Approximate values from a learned model for materials that may not exist (not simulated directly).

We ran ML-r2SCAN+rVV10 on ZnAl₄Sb₄S in Cm, #8 and found that its shear modulus μ is 30.1 GPa.
We ran ML-r2SCAN on a neutral Sr vacancy defect in SrSiTeO₆ in P312, #149 (μ_Sr at the Sr-rich limit) and found that its ΔE_f is 12.80 eV.
When Y2Fe17C3 in R-3m is calculated with ML-r2SCAN, the Drude plasma energy ħΩ_p is 2.14 eV.
When a F substitutional on S in AgGaSiS₄ in I4̄, #82 is calculated with ML-HSE06 (remark: further charges may be stable), the (+/0) thermodynamic transition level above the valence band edge is 2.18 eV.
We ran ML-r2SCANh on NaSrGaTeO₆ in I4̄, #82 and found that its estimated band gap E_g is 2.82 eV.
When Sc3MnGa3CuO12 in P-1 is calculated with ML-r2SCAN, the formation energy from the elements is -2.58 eV atom⁻¹.
We ran ML-r2SCAN on Gd₂Ge₂O₇ in C2/m, #12 and found that its m_e* is 0.48 m_e.
We ran an ML model of a learned potential on amorphous 64.9SiO₂·19.6La₂O₃·11.5Al₂O₃·4.1Ta₂O₅ and found that its density (d) is 4.00 g/cc.
When HfW2 on GaN(000-1) is calculated with ML-r2SCAN with HSE06 band edges (remark: this method failed a lab check), the Schottky barrier height for electrons is 0.52 eV.
When monolayer PtTe₂/Pd(111) is calculated with ML-r2SCAN+rVV10, the work per unit area to rigidly separate the interface is 1.93 J/m2.
When the In₀.₇₅Al₀.₁₈₇₅Ga₀.₀₆₂₅As/AlSb interface, strained to GaSb (001) is calculated with ML-HSE06 + spin-orbit coupling (remark: this method failed a lab check), the barrier height for electrons going from In₀.₇₅Al₀.₁₈₇₅Ga₀.₀₆₂₅As to AlSb is 1.18 eV.
When Am₃AsO₃ in C2/m, #12 is calculated with ML-HSE06, the estimated band gap E_g is 0.00 eV.
When a film of Au₃Cu on ZnO(0001̄) is calculated with ML-r2SCAN with HSE06 band edges (remark: this method failed a lab check), the Schottky barrier height for electrons is 0.94 eV.
When amorphous Si53P17Ba15Y15 oxide is calculated with ML-r2SCAN+rVV10 (remark: a learned potential made the glass), the mass per unit volume is 3.35 g/cc.
When the (100) surface plane of CaPdSb in P2₁3, #198 is calculated with ML-r2SCAN, the WF is 3.72 eV.
We ran ML-r2SCAN, from the Fermi surface on BiTe₂ in P3̄m1, #164 and found that its average plasma frequency is 7.30 eV.
We ran ML-r2SCAN+rVV10 on Fm3̄m Ca(100) on an Im3̄m Li(100) substrate (remark: this method failed a lab check) and found that its ideal work of separation is 0.85 J/m2.
We ran ML-HSE06 on the (110) surface plane of Zr(AsO₄)F in C2/m, #12 (from the bulk band edges) and found that its IP is 10.42 eV.
When the (10-17) surface of HgAlAsS in R3m is calculated with an ML model of the study of adsorption in HSE06+D4 (starting from r2SCAN+rVV10's structures), the CO adsorption energy (HSE06+D4) is -0.53 eV.
We ran ML-r2SCAN+rVV10 on monolayer α-In₂Se₃ (octahedral In down)/Ti(0001) and found that its work per unit area to rigidly separate the interface is 6.54 J/m2.
When the Pd(111)–N-ended Ti₃AlN(111) interface is calculated with ML-r2SCAN+rVV10 (remark: this method failed a lab check), the ideal work of separation is 4.25 J/m2.
We ran ML-r2SCAN+rVV10 with HSE06 band edges on Fd-3m ZnAl2S4(110) on P21/c CaTiSiO5(100) and found that its barrier height for holes going from ZnAl₂S₄ to CaTiSiO₅ is 2.04 eV.
When Ca₂Ir₂Ge in C2/c, #15 is calculated with ML-r2SCAN, the bulk modulus B_0 is 99 GPa.
We ran ML-HSE06 on Ba₃SnSi₂O₈ in P3̄m1, #164 and found that its high-frequency relative permittivity is 3.55.
We ran ML-r2SCAN on the (211) surface plane of Au₂AgBi in Fm3̄m, #225 and found that its adsorption energy E_ads of H at the r2SCAN level is 0.12 eV.
When I4̄3d Sc₄C₃(110) on a Pnma SrCO₃(100) substrate, lattice match 2 is calculated with ML-r2SCAN+rVV10 (remark: this method failed a lab check), the ideal work of separation is 1.31 J/m2.
When interstitial H in Ba4Sn3O10 in I4/mmm is calculated with ML-DD-RSH-CAM (remark: further charges may be stable), the (+/0) thermodynamic transition level above the valence band edge is 4.36 eV.
When W with Cd in solid solution (650 K) is calculated with ML-r2SCAN, the grain boundary segregation free energy is -1.44 eV.
We ran ML-r2SCAN+rVV10 with HSE06 band edges on a Fdd2 PtF₄(100)/C2/c BiVO₄(111̄) stack and found that its barrier height for holes going from PtF₄ to BiVO₄ is -1.38 eV.
We ran an ML model of a dielectric-dependent hybrid + spin-orbit coupling on the Y₀.₅Bi₀.₅Sc₀.₇₅Lu₀.₂₅O₃/Pb₀.₅Sr₀.₅TiO₃ interface, strained to SrTiO₃ (001) (remark: this method failed a lab check) and found that its barrier height for holes going from Y₀.₅Bi₀.₅Sc₀.₇₅Lu₀.₂₅O₃ to Sr₀.₅Pb₀.₅TiO₃ is 0.02 eV.
We ran ML-r2SCAN on N in Fd-3m (at 300 K) and found that its lattice thermal conductivity without isotope scattering is 34 W/mK.
When a Fm3̄m GeTe(100)/F4̄3m HoNiSb(110) stack is calculated with ML-r2SCAN+rVV10 with HSE06 band edges (remark: 4f levels left out), the barrier height for holes going from GeTe to HoNiSb is 0.16 eV.